Values estimated by a neural network for known or invented materials (not simulated directly).

Compound & Functional & Remark & ΔE$_{form}$ [eV atom⁻¹] \\
\hline
amorphous Al–Y–Ta–O (22.9 at.% Al, 8.6 at.% Y, 6 at.% Ta and 62.4 at.% O) & ML-r²SCAN & a learned potential made the glass & -3.26 \\
amorphous La68As32 oxynitride with 9% N & ML-r²SCAN & a learned potential made the glass & -2.96 \\
amorphous Se16As12S72 & ML-r2SCAN+D3 & a learned potential made the glass & 0.03 \\
amorphous Si–Ti–O–N (26.1 at.% Si, 8.2 at.% Ti, 59.8 at.% O and 5.9 at.% N) & ML-r²SCAN & a learned potential made the glass & -2.75 \\
amorphous GeSiAsTeS (atomic ratio Ge:Si:As:Te:S = 23:16:19:31:11) & ML-r2SCAN+D3 & a learned potential made the glass & 0.00 \\
amorphous Si87Mg13 oxide & ML-r²SCAN & a learned potential made the glass & -2.91 \\
amorphous SiAsSbSe (atomic ratio Si:As:Sb:Se = 11:42:6:41) & ML-r2SCAN+D3 & a learned potential made the glass & -0.09 \\
amorphous Si67Al30La3 oxynitride with 13% N & ML-r²SCAN & a learned potential made the glass & -2.71 \\
amorphous Si47Sc34Ti19 oxide & ML-r²SCAN & a learned potential made the glass & -3.18 \\
amorphous Sb82Y18 oxide & ML-r²SCAN & a learned potential made the glass & -2.06 \\
amorphous Ga37As9Si7Se47 & ML-r2SCAN+D3 & a learned potential made the glass & -0.49 \\
amorphous Si–Mg–Y–Ta–O (21.7 at.% Si, 6.8 at.% Mg, 3.6 at.% Y, 3.6 at.% Ta and 64.4 at.% O) & ML-r²SCAN & a learned potential made the glass & -3.00 \\
amorphous Ge44As27S29 & ML-r2SCAN+D3 & a learned potential made the glass & -0.04 \\
amorphous GeSiAsTeSe (atomic ratio Ge:Si:As:Te:Se = 26:7:7:16:44) & ML-r2SCAN+D3 & a learned potential made the glass & -0.13 \\
amorphous Si–La–Ti–Sc–O (15.7 at.% Si, 10.4 at.% La, 5.4 at.% Ti, 4.3 at.% Sc and 64.2 at.% O) & ML-r²SCAN & a learned potential made the glass & -3.30 \\
amorphous Si38La34Al28 oxide & ML-r²SCAN & a learned potential made the glass & -3.29 \\